Y2ScGeAu4 [I-4, tetragonal] by ML-DFT (r2SCAN) → lowest plasmon 12 eV